Formula, Functional, Φ_Bn [eV]
Ce(001) bonded to baddeleyite-structured HfO₂(1̄11), ML-r²SCAN+rVV10 with HSE06 band edges, 1.25
Rh(001) on SnO2-ended BaSnO3(001) (cubic perovskite structure), ML-r²SCAN+rVV10 with HSE06 band edges, 0.33